Compound & Method & Remark & Formation energy [eV/atom] \\
\hline
amorphous Ga23In73Pb4 & ML-r²SCAN+rVV10 & a learned potential made the glass & 0.03 \\
amorphous Ge86B14 oxide & ML-r²SCAN+rVV10 & a learned potential made the glass & -1.81 \\
amorphous Zr88Pb12 oxide & ML-r²SCAN+rVV10 & a learned potential made the glass & -3.47 \\
amorphous Ba$_{0.43}$Te$_{0.32}$In$_{0.15}$Zn$_{0.1}$O$_{x}$ & ML-r²SCAN+rVV10 & a learned potential made the glass & -2.11 \\
amorphous Al$_{0.56}$Ba$_{0.3}$In$_{0.11}$Ti$_{0.03}$O$_{x}$ & ML-r²SCAN+rVV10 & a learned potential made the glass & -3.08 \\
amorphous Fe49B34Zr17 & ML-r²SCAN & a learned potential made the glass & -0.14 \\
amorphous C62N24Si14 at 2.348 g/cm³ & ML-r²SCAN+rVV10 & a learned potential made the glass & 0.06 \\
amorphous Ge53Ta28Nb19 oxide & ML-r²SCAN+rVV10 & a learned potential made the glass & -2.33 \\
amorphous silicon-nitrogen (74 at.% Si and 26 at.% N, 2.821 g/cc) & ML-r²SCAN+rVV10 & a learned potential made the glass & -0.26 \\
amorphous Sb51Si19Te25Se5 & ML-r²SCAN+rVV10 & a learned potential made the glass & 0.07 \\
amorphous Ca52Hf39Zr9 oxide & ML-r²SCAN+rVV10 & a learned potential made the glass & -3.49 \\
amorphous W$_{0.7}$H$_{0.25}$Al$_{0.05}$ (1.763 g/cc) & ML-r²SCAN+rVV10 & a learned potential made the glass & 0.37 \\
amorphous Zn$_{0.55}$In$_{0.29}$Hf$_{0.13}$Si$_{0.03}$O$_{x}$ & ML-r²SCAN+rVV10 & a learned potential made the glass & -2.03 \\
amorphous Ge$_{0.36}$Se$_{0.3}$Sb$_{0.25}$Te$_{0.09}$ & ML-r²SCAN+rVV10 & a learned potential made the glass & -0.02 \\
amorphous Si82Sr18 oxynitride with 41% N & ML-r²SCAN+rVV10 & a learned potential made the glass & -2.21 \\
amorphous tin silicon germanium oxide (Si/(Sn+Si+Ge) = 0.22, Ge/(Sn+Si+Ge) = 0.02) & ML-r²SCAN+rVV10 & a learned potential made the glass & -1.96 \\
amorphous W$_{0.34}$Zn$_{0.32}$Ge$_{0.3}$Sn$_{0.04}$O$_{x}$ & ML-r²SCAN+rVV10 & a learned potential made the glass & -1.93 \\
amorphous Zr50S50 oxide & ML-r²SCAN+rVV10 & a learned potential made the glass & -2.73 \\
amorphous Ti$_{0.41}$La$_{0.37}$Ta$_{0.22}$O$_{x}$ & ML-r²SCAN+rVV10 & a learned potential made the glass & -3.48 \\
amorphous Ga$_{0.83}$Si$_{0.17}$O$_{x}$ & ML-r²SCAN+rVV10 & a learned potential made the glass & -2.17 \\
amorphous Zn43N33Sn24 oxide & ML-r²SCAN+rVV10 & a learned potential made the glass & -1.60 \\
amorphous Ti$_{0.52}$Al$_{0.27}$Bi$_{0.21}$O$_{x}$ & ML-r²SCAN+rVV10 & a learned potential made the glass & -2.91 \\
amorphous Zn48Ge26Si21Sn5 oxide & ML-r²SCAN+rVV10 & a learned potential made the glass & -1.98 \\
amorphous Zn$_{0.59}$B$_{0.19}$Ta$_{0.15}$W$_{0.07}$O$_{x}$ & ML-r²SCAN+rVV10 & a learned potential made the glass & -2.15 \\
amorphous S$_{0.89}$In$_{0.11}$ & ML-r²SCAN+rVV10 & a learned potential made the glass & -0.07 \\
amorphous Sn$_{0.51}$W$_{0.28}$Ga$_{0.21}$O$_{x}$ & ML-r²SCAN+rVV10 & a learned potential made the glass & -1.92 \\
amorphous Hf84Si14Y2 oxide & ML-r²SCAN+rVV10 & a learned potential made the glass & -3.62 \\
amorphous Nb$_{0.85}$Te$_{0.15}$O$_{x}$ & ML-r²SCAN+rVV10 & a learned potential made the glass & -2.60 \\
amorphous Mg$_{0.63}$N$_{0.26}$O$_{0.11}$ (2.881 g/cc) & ML-r²SCAN+rVV10 & a learned potential made the glass & -0.89 \\
amorphous Hf81Te19 oxynitride with 7% N & ML-r²SCAN+rVV10 & a learned potential made the glass & -3.14 \\
amorphous Zr71Hf21Mg8 oxide & ML-r²SCAN+rVV10 & a learned potential made the glass & -3.64 \\
amorphous Si51Mn49 oxynitride with 43% N & ML-r²SCAN+rVV10 & a learned potential made the glass & -1.81 \\